Estimated by a model fitted to DFT

4H-SiC in P63mc, Be on the Si sublattice as a nearest neighbour of interstitial Co by estimated HSE06 (remark: shallow levels aren't counted) => ε(0/-1) measured down from the conduction band edge 1.55 eV
quartz (SiO2) in P3221, Al on Si's site next to Fe on Si's site by estimated HSE06 => association energy for Al_Si(-1) + Fe_Si(0) → Al_Si–Fe_Si(-1) 0.28 eV
In0.5Ga0.5As, with In and Ga in alternate (001) planes (the real alloy is mostly random), first-neighbour pair formed by a single Te atom replacing As and the Ni_i defect by ML-HSE06 => binding energy, neutral complex from neutral partners 0.07 eV
Pt in Fm-3m, Ge substituting Pt and migrating via a Pt vacancy, fcc by ML-estimated r2SCAN => hopping barrier for long-range diffusion 1 eV
theta-Al2O3, Hf on Al's site next to S on O's site by ML-HSE06 (remark: shallow levels aren't counted) => ε(+3/+1) − E_V 0.79 eV
BN in F-43m, substitutional scandium on the boron sublattice paired with substitutional yttrium on the boron sublattice by estimated HSE06 (remark: shallow levels aren't counted) => ε(+2/+1) referenced to the valence band edge 0.23 eV
Hf0.5Zr0.5O2 in hafnia's polar orthorhombic form, with Hf and Zr in alternate (001) planes, Li_Zr substitution beside a Ca atom occupying a Hf site by ML-estimated HSE06 (remark: shallow levels aren't counted) => ε(-2/-3) above the valence band maximum 1.67 eV
bixbyite In2O3, W on In's site next to interstitial Cu by estimated HSE06 (remark: shallow levels aren't counted) => +4/+3 thermodynamic level (from VBM) 2.09 eV
β-Si3N4, complex of a Mg atom occupying a Si site and an extra, interstitial K atom by ML-estimated HSE06 => binding energy of the pair in charge state +1 0.84 eV
wurtzite GaN, O at a N site next to an extra, interstitial Ga atom by estimated HSE06 => association energy for O_N(+1) + Ga_i(+1) + 2 e⁻ → O_N–Ga_i(0) 0.82 eV
diamond cubic Si in Fd-3m, Sb_Si substitution paired with interstitial Na by surrogate HSE06 (remark: shallow levels aren't counted) => ε(+2/0) referenced to the valence band edge 0.98 eV
2H-MoS2, nearest-neighbor pair of substitutional selenium on the sulfur sublattice and manganese in place of one molybdenum atom by ML-estimated HSE06 => charge-neutral pair binding energy 0 eV
rhombohedral LaAlO3 in R-3c, C substituting for Al as a nearest neighbour of the S_O substitutional defect by ML-predicted HSE06 => binding energy evaluated at mid-gap 1.64 eV
monoclinic HfO2, nearest-neighbor pair of F in place of one O atom and a B atom occupying a Hf site by estimated HSE06 (remark: shallow levels aren't counted) => transition level for 0/-1 relative to the VBM 4.99 eV
zinc-blende GaAs, first-neighbour pair formed by a single Sr atom replacing Ga and N occupying one As site by ML-estimated HSE06 (remark: shallow levels aren't counted) => 0/-1 thermodynamic level (from VBM) 0.11 eV
GeO2, W(Ge) diffusing via V(Ge) [-2], rutile by estimated r2SCAN => migration enthalpy 3.47 eV